formula & space group & theory & result \\
\hline
Cr2Rh7 & P-31m, trigonal & ML-DFT-r2SCAN & plasma energy 4.95 eV \\
C5H4O3N2 & Cmc21 & ML-r2SCAN+rVV10 & mh* 5.9 mₑ \\